Approximate values from a learned model for known or invented materials (not simulated directly)

## β-AlGaO3/β-Al1.5In0.5O3 on β-Al1.25Ga0.75O3(001)
an ML model of a dielectric-dependent hybrid + SOC results
remark: this method failed a lab check
hole barrier from β-AlGaO3 into β-Al1.5In0.5O3: 0.02 eV